Learned estimates of DFT results for known or invented materials (not calculations).

ML-HSE06 hybrid DFT run on BaMnV2O8 (C2/m) finished: high-frequency dielectric constant = 4.07
ML-HSE06 hybrid DFT run on Ru2MoGd2La4O15 (C2/c) finished: high-frequency dielectric constant = 5.34
ML-r2SCAN meta-GGA run on SnNa2S3 (C2/m) finished: high-frequency dielectric constant = 5.21
ML-HSE06 hybrid DFT run on PrOBr (P4/nmm) finished: high-frequency dielectric constant = 4.09
ML-r2SCAN meta-GGA run on AuPO4 (C2/c) finished: electronic part of the relative permittivity at the r²SCAN level = 3.73
ML-r2SCANh run on MoSc2O5 (P4/m) finished: high-frequency dielectric constant = 5.27
ML-r2SCAN meta-GGA run on ordered Bi2Te0.875Se2S0.125 (Cc) finished: electronic part of the relative permittivity at the r²SCAN level = 17.5
ML-r2SCAN meta-GGA run on RaSr2P2O8 (R-3m) finished: high-frequency dielectric constant = 3.03
ML-HSE06 hybrid DFT run on Sn5Zn2Ge4Te5S6 (P-1) finished: high-frequency dielectric constant = 14.4
ML-HSE06 hybrid DFT run on Mn4CaAtH8 (Amm2) finished: high-frequency dielectric constant = 5.75
ML-r2SCAN meta-GGA run on VLi3Se4 (I-42m) finished: electronic part of the relative permittivity at the r²SCAN level = 5.19
ML-HSE06 hybrid DFT run on Ba8CoNb6O24 (P-3m1) finished: high-frequency dielectric constant = 4.46
ML-HSE06 hybrid DFT run on SnEuF7 (P21) finished: high-frequency dielectric constant = 2.11
ML-r2SCAN meta-GGA run on MgAcSrAsO6 (P42/mmc) finished: high-frequency dielectric constant = 3.89
ML-HSE06 hybrid DFT run on Cs8N22O2 (Pmm2) finished: high-frequency dielectric constant = 2.40
ML-HSE06 hybrid DFT run on NiSi3P4 (I-42m) finished: high-frequency dielectric constant = 13.9
ML-r2SCANh run on AlCsSi3P4 (P21/m) finished: high-frequency dielectric constant = 6.68
ML-r2SCAN meta-GGA run on LiSc2Al14Sn2N19 (Pmma) finished: electronic part of the relative permittivity at the r²SCAN level = 4.80
ML-r2SCAN and r2SCAN+rVV10 run on C2H4N8O2Zn (C2/c) finished: high-frequency dielectric constant = 2.84
ML-HSE06 hybrid DFT run on Ag7Tb8KS16 (P1) finished: high-frequency dielectric constant = 6.21
ML-r2SCAN meta-GGA run on C7H7ClO4 (P-1) finished: electronic part of the relative permittivity at the r²SCAN level = 2.78
ML-r2SCAN+U and HSE06 run on V6FeGe3Bi2F48 (C2/c) finished: high-frequency dielectric constant = 2.44
ML-r2SCAN meta-GGA run on BeLiPO4 (I-4) finished: electronic part of the relative permittivity at the r²SCAN level = 2.48
ML-r2SCANh run on MoMg3O6 (R3) finished: high-frequency dielectric constant = 4.05
ML-HSE06 hybrid DFT run on MgZnO2 (I-42d) finished: high-frequency dielectric constant = 3.18
ML-r2SCANh run on CdLi2SiTe4 (P21212) finished: high-frequency dielectric constant = 5.84
ML-r2SCAN meta-GGA run on Al2Te3 (Iba2) finished: electronic part of the relative permittivity at the r²SCAN level = 6.99
ML-r2SCAN and r2SCAN+rVV10 run on SnBa2S4 (Pnma) finished: high-frequency dielectric constant = 4.81
ML-HSE06, on the structure from r2SCAN+U run on CsRbSeO3 (P-3m1) finished: ion-clamped dielectric constant from the HSE06 hybrid functional = 2.56
ML-HSE06 hybrid DFT run on Sc10Te9S6 (Pban) finished: high-frequency dielectric constant = 9.0
ML-r2SCAN meta-GGA run on TaScCa2O6 (P21/m) finished: high-frequency dielectric constant = 4.38
ML-r2SCAN meta-GGA run on MnScN2 (C2/m) finished: high-frequency dielectric constant = 10.7